Properties predicted by machine learning

Compound  Functional  Remark  ΔE$_{c}$ (insulator relative to the semiconductor) [eV]
amorphous Mg0.6Si0.4O1.2N0.13 on 4H-SiC  ML-r2SCAN with hybrid band edges  a learned potential made the glass; this method failed a lab check  1.28
GaAs with an a-AlN overlayer  ML-r2SCAN with hybrid band edges  a learned potential made the glass; this method failed a lab check  1.07
GaN with an a-Dy$_{0.7}$Ga$_{0.3}$Po$_{1.5}$ overlayer  ML-r2SCAN with hybrid band edges  a learned potential made the glass; this method failed a lab check; 4f levels left out  0.76
GaN with an a-Sr$_{0.8}$Hf$_{0.2}$O$_{1.2}$ overlayer  ML-r2SCAN with hybrid band edges  a learned potential made the glass; this method failed a lab check  1.40
4H-SiC with an a-Ge$_{0.9}$Nd$_{0.1}$O$_{1.95}$ overlayer  ML-r2SCAN with hybrid band edges  a learned potential made the glass; this method failed a lab check; 4f levels left out  0.06
SiGe with an a-Nd$_{2}$O$_{3}$ overlayer  ML-r2SCAN with hybrid band edges  a learned potential made the glass; this method failed a lab check; 4f levels left out  1.91
amorphous Ti0.8Zr0.2O2 on 4H-SiC  ML-r2SCAN with hybrid band edges  a learned potential made the glass; this method failed a lab check  -0.36
GaN with an a-Er$_{2}$Be$_{2}$O$_{5}$ overlayer  ML-r2SCAN with hybrid band edges  a learned potential made the glass; this method failed a lab check; 4f levels left out  1.92